Predictions of a model fitted to DFT for known or invented materials:

Crystal  Symmetry  System  Theory  Remark  Ionisation energy [eV]
InZn2LiSe4  I-42m  (0 0 1) slab  ML-r2SCAN+rVV10  -  5.8
NdO2H  P2_1  (0 0 1) slab  ML-r2SCAN+rVV10  4f levels left out  4.9
Na3AgS2  R-3c  (0001) surface  ML-r2SCAN  -  3.9
Ba2GeTe5  Pnma  (001) surface  ML-RPBE  -  4.3